crystal  method  remark  effective gate work function φm,eff [eV]
amorphous Al₂O₃ covered by crystalline Ag₃Ta, with 7 interfacial O atoms per nm²  ML-r²SCAN  a learned potential made the glass; this method failed a lab check  5.18
amorphous SiO₂ covered by BeHf  ML-r²SCAN  a learned potential made the glass; this method failed a lab check  3.71